Estimates, from a fitted model

Working with CeAl11Ti? Remember its ML-estimated elastic stiffness c_12 is 45.5 GPa.